## Sc3Fe7N2(01-18) slab [R-3m]
ML-r2SCAN meta-GGA results
surface energy σ: 2.12 J/m²

## Cu7Pt6(20-25) slab [R-3m]
ML-r2SCAN meta-GGA results
surface energy σ: 1.74 J/m²

## Fe5Al7(311) slab [C2/m]
ML-r2SCAN meta-GGA results
surface energy σ: 1.76 J/m²

## Sc2FeRh(310) slab [Fm-3m]
ML-r2SCAN meta-GGA results
surface energy σ: 1.67 J/m²